Estimated by a model fitted to DFT

- LaOCl(001)/Zr(0001) interface: ML-estimated r²SCAN+rVV10 (remark: this method failed a lab check: a work of adhesion's change between two substrates) work of interfacial separation per unit area 0.9 J/m^2
- rutile RuO2(101)/4H-CdBr2(0001) [4H polytype]: ML-estimated r²SCAN+rVV10 (remark: this method failed a lab check: work of separation) interface separation energy 0.31 J/m^2
- hexagonal Hf(10-11)/tetragonal Nb3B2(100): ML-estimated r²SCAN+rVV10 interface separation energy 4.5 J/m^2
- α-B6O(01-12)/cubic SrMnO3(100): ML-estimated r²SCAN+rVV10 interface separation energy 3.59 J/m^2
- hexagonal K3Bi(0001)/spinel ZnRh2O4(111): ML-estimated r²SCAN+rVV10 interface separation energy 1.9 J/m^2
- trigonal BaMg2Bi2(0001)/rhombohedral KPrS2(10-14): ML-estimated r²SCAN+rVV10 interface separation energy 0.66 J/m^2
- tetragonal AlInAs2(100) [zincblende (110)]/cubic TiPtGe(100): ML-estimated r²SCAN+rVV10 interface separation energy 1.75 J/m^2
- R-3m Ti8C5(01-12) on P-62m TaN(11-20): ML-estimated r²SCAN+rVV10 interface separation energy 2.96 J/m^2
- orthorhombic Ba2ZnAs2(010)/cubic SrZrO3(100): ML-estimated r²SCAN+rVV10 interface separation energy 0.79 J/m^2
- cubic LaH2(111)/scheelite-type HfGeO4(001): ML-estimated r²SCAN+rVV10 (remark: this method failed a lab check: work of separation) interface separation energy 1.81 J/m^2
- monoclinic Nb2Se(100)/tetragonal Ti2N(110): ML-estimated r²SCAN+rVV10 interface separation energy 2.7 J/m^2
- TaB(111)/Sn(100) interface: ML-estimated r²SCAN+rVV10 (remark: this method has passed no lab check, and failed one on pairs that react) work of interfacial separation per unit area 2.31 J/m^2